Compound  Space group  Method  Predicted VBM–CBM gap [eV]
CsAc2PaS6  R3  ML-HSE06 hybrid DFT  3.4